Estimates from a network trained on simulations for real and hypothetical materials.

Formula, Space group, Method, Maximum ω_LO(Γ) [cm-1]
K3Sc3SnS8, R-3m, ML-r2SCAN meta-GGA, 359